Surrogate-model predictions

| Crystal | Symmetry | System | Method | Result |
|---|---|---|---|---|
| bulk 2H-WSe₂ | - | hafnium interstitial migration, doubly positive | surrogate r²SCAN | migration barrier 1.88 eV |
| 4H-SiC | - | (F_{C} + Bi_{C}) complex | ML-predicted HSE | pair binding energy for Fermi level at the conduction band minimum (> 0 is attractive) 1.93 eV |
| zinc-blende GaSb | F-43m | As on Ga's site next to interstitial H | ML-predicted HSE | pair binding energy for Fermi level at the conduction band minimum (> 0 is attractive) 0.56 eV |
| rhombohedral TaLiO₃ | - | gold interstitial migration, singly negative | ML-predicted r²SCAN | migration barrier 1.24 eV |